Calculated results with some random noise added

4H-SiC (space group P63mc), C on Si's site next to interstitial H by approximate HSE06 → binding energy of the complex (neutral pair from neutral constituents, positive = bound) 2.45 eV
HfSiO4 (space group I41/amd), Ti on Hf's site next to Y on Hf's site by approximate HSE06 → binding energy of the complex ((Ti_Hf–Y_Hf)′′′ from Ti_Hf′′ + Y_Hf′, positive = bound) -0.72 eV
diamond cubic Si (space group Fd-3m), C on Si's site next to interstitial C by approximate HSE06 → binding energy of the complex ((C_Si–C_i)′ from C_Si^{×} + C_i′, positive = bound) 1.28 eV
ferroelectric orthorhombic hafnia, vacancy–N complex (V_O–N_O) by approximate HSE06 (remark: a level of N_O–v_O may be missing) → binding energy of the complex ((N_O–V_O)^{•••} from N_O^{•} + V_O^{••}, positive = bound) 1.06 eV
IGZO (space group P2/m), vacancy–Sn complex (V_In–Sn_Ga), ordered mixed crystal by approximate HSE06 (remark: Sn_Ga–v_In(-1) can rearrange into a lower defect; Sn_Ga–v_In can rearrange into a lower defect) → binding energy of the complex ((Sn_Ga–V_In)′ from Sn_Ga^{•} + V_In′′, positive = bound) 0.91 eV
zinc-blende SiGe (space group F-43m), C on Si's site next to a vacancy of Ge, an ordered alloy by approximate HSE06 (remark: C_Si–v_Ge(-1) can rearrange into a lower defect; C_Si(0) can rearrange into a lower defect; v_Ge(-1) can rearrange into a lower defect) → binding energy of the complex (E_F = E_v + E_g/2, positive = bound) 0.83 eV
monoclinic zirconium dioxide (space group P21/c), O–Cl complex (O_i–Cl_O) by approximate HSE06 (remark: Cl_O–O_i(0) has rearranged away from the named sites) → binding energy of the complex (neutral pair from neutral constituents, positive = bound) 2.96 eV
HZO (space group Pc), C–C complex (C_O–C_O), ordered mixed crystal by approximate HSE06 (remark: a level of C_O–C_O may be missing) → binding energy of the complex ((C_O–C_O)^{••} from C_O^{×} + C_O^{••}, positive = bound) 5.56 eV